Q: What does ML-r2SCAN+rVV10 give for AuTiP2S6 (space group C2)?
A: The Young's modulus E is 37 GPa.

Q: What does ML-r2SCAN+rVV10 give for Ba3Sm2GaAgAu2 (space group Cmmm)?
A: The Young's modulus E is 35 GPa.

Task: estimate the ML-r²SCAN result for HoBiO3 (space group Pnma).
Answer: Young's modulus E 160 GPa

Q: What does ML-r²SCAN give for CaSc2GaHfN5 (space group P3m1)?
A: The Young's modulus E is 289 GPa.

Task: estimate the ML-r²SCAN result for La3Mn4Sn4 (space group Immm).
Answer: Young's modulus E 105 GPa

Q: What does ML-r2SCAN+rVV10 give for Hf14H19NO5 (space group P1)?
A: The Young's modulus E is 186 GPa.

Task: estimate the ML-r²SCAN result for SrAl3Sn6 (space group Cmcm).
Answer: Young's modulus E 46 GPa

Q: What does ML-r²SCAN give for Lu2Hf2UN5 (space group I4/m)?
A: The Young's modulus E is 337 GPa.